Estimates for ideal, clean interfaces

Crystal	Method	Remark	Result
hexagonal Hf (10-11) grown on tetragonal Mo5Ge3 (101)	ML-estimated r2SCAN+rVV10	-	work per unit area to separate the interface into two free surfaces 4.21 J/m²
trigonal Ag2F (01-11) grown on hexagonal Pm (0001)	ML-estimated r2SCAN+rVV10	-	work per unit area to separate the interface into two free surfaces 2.87 J/m²
tetragonal ZrAl3 (001) grown on cubic Nb3Sn (100)	ML-estimated r2SCAN+rVV10	-	work per unit area to separate the interface into two free surfaces 3.13 J/m²
tetragonal AgGaSe2 (101) grown on hexagonal CdS (10-10)	ML-estimated r2SCAN+rVV10	-	work per unit area to separate the interface into two free surfaces 0.44 J/m²
rutile CoF2 (101) grown on palmierite-type Sr3V2O8 (0001)	ML-estimated r2SCAN+rVV10	-	work per unit area to separate the interface into two free surfaces 0.86 J/m²
fcc Al (100) grown on C-type Pr2O3 (100)	ML-estimated r2SCAN+rVV10	this method failed a lab check: work of separation	work per unit area to separate the interface into two free surfaces 1.18 J/m²
Mo-terminated MoB2 (0001) (rhombohedral MoB2 type)/Sc (0001) interface	ML-estimated r2SCAN+rVV10	this method has passed no lab check, and failed one on pairs that react	reversible work per unit area to separate the interface into two free surfaces 3.68 J/m²
tetragonal Ir3Si (001) grown on hexagonal LaCu2 (10-11)	ML-estimated r2SCAN+rVV10	-	work per unit area to separate the interface into two free surfaces 3.98 J/m²
trigonal HfTe2 (0001) grown on tetragonal YPO4 (100)	ML-estimated r2SCAN+rVV10	this method failed a lab check: work of separation	work per unit area to separate the interface into two free surfaces 0.31 J/m²
CaCu5-type ThIr5 (11-21) grown on hexagonal Na3Sb (0001)	ML-estimated r2SCAN+rVV10	this method failed a lab check: work of separation	work per unit area to separate the interface into two free surfaces 1.68 J/m²
La(111) on MoB(110) (α-MoB structure)	ML-estimated r2SCAN+rVV10	this method has passed no lab check, and failed one on pairs that react	reversible work per unit area to separate the interface into two free surfaces 3.06 J/m²
rhombohedral InF3 (01-12) grown on monoclinic Ca3V2O8 (100)	ML-estimated r2SCAN+rVV10	-	work per unit area to separate the interface into two free surfaces 1.22 J/m²
Imma Zn2SnO4(010) [spinel (110)] on Pnma LaYO3(100)	ML-estimated r2SCAN+rVV10	-	work per unit area to separate the interface into two free surfaces 2.2 J/m²
hexagonal MoN (10-10) grown on tetragonal TiAl (110)	ML-estimated r2SCAN+rVV10	-	work per unit area to separate the interface into two free surfaces 3.97 J/m²
cubic ScAl3 (111) grown on hexagonal V2AlC (0001)	ML-estimated r2SCAN+rVV10	-	work per unit area to separate the interface into two free surfaces 4.53 J/m²
monoclinic ZrTe3 (001) grown on Chevrel-phase Mo3Te4 (11-20)	ML-estimated r2SCAN+rVV10	-	work per unit area to separate the interface into two free surfaces 0.26 J/m²
monoclinic MnPS3 (001) grown on rhombohedral CdCl2 (0001)	ML-estimated r2SCAN+rVV10	-	work per unit area to separate the interface into two free surfaces 0.19 J/m²
R-3c LaAlO3(11-20) on I41/amd ThSiO4(110)	ML-estimated r2SCAN+rVV10	-	work per unit area to separate the interface into two free surfaces 2.11 J/m²
hexagonal Nb4AlC3 (0001) grown on monoclinic TaTe2 (20-1)	ML-estimated r2SCAN+rVV10	-	work per unit area to separate the interface into two free surfaces 1.85 J/m²
I-42d ZnSnAs2(110) on Pm-3m Ca3BiN(110)	ML-estimated r2SCAN+rVV10	-	work per unit area to separate the interface into two free surfaces 0.99 J/m²
trigonal TiTe2 (0001) grown on orthorhombic AgCuS (001)	ML-estimated r2SCAN+rVV10	this method failed a lab check: work of separation	work per unit area to separate the interface into two free surfaces 0.59 J/m²
trigonal Ti2O (10-10) grown on trigonal BaSb2O6 (11-20)	ML-estimated r2SCAN+rVV10	this method failed a lab check: work of separation	work per unit area to separate the interface into two free surfaces 4.72 J/m²
scheelite CaWO4 (112) grown on rhombohedral KLaO2 (0001)	ML-estimated r2SCAN+rVV10	-	work per unit area to separate the interface into two free surfaces 0.32 J/m²
Fm-3m Ag(100) on Fm-3m PbSe(100)	ML-estimated r2SCAN+rVV10	this method failed a lab check: work of separation	work per unit area to separate the interface into two free surfaces 0.99 J/m²
orthorhombic Mo2C (101) grown on rhombohedral PdCoO2 (01-12)	ML-estimated r2SCAN+rVV10	-	work per unit area to separate the interface into two free surfaces 2.97 J/m²
hexagonal Sr (10-11) grown on orthorhombic MgSiN2 (100)	ML-estimated r2SCAN+rVV10	this method failed a lab check: work of separation	work per unit area to separate the interface into two free surfaces 1.68 J/m²
tetragonal LaOF (101) grown on tetragonal ZnSnP2 (110)	ML-estimated r2SCAN+rVV10	-	work per unit area to separate the interface into two free surfaces 0.61 J/m²
hexagonal Co (10-10) grown on trigonal CaZn2As2 (0001)	ML-estimated r2SCAN+rVV10	this method failed a lab check: work of separation	work per unit area to separate the interface into two free surfaces 1.99 J/m²
Pnna GeAsSe(001) on I41/a CaMoO4(001)	ML-estimated r2SCAN+rVV10	-	work per unit area to separate the interface into two free surfaces 0.35 J/m²
antifluorite K2Te (110) grown on cubic InSb (110)	ML-estimated r2SCAN+rVV10	-	work per unit area to separate the interface into two free surfaces 0.39 J/m²
tetragonal Hf3Si2 (100) grown on β-NaN3 (01-12)	ML-estimated r2SCAN+rVV10	this method failed a lab check: work of separation	work per unit area to separate the interface into two free surfaces 1.37 J/m²
cubic LuRh2 (100) grown on C49 ZrSi2 (010)	ML-estimated r2SCAN+rVV10	-	work per unit area to separate the interface into two free surfaces 4.89 J/m²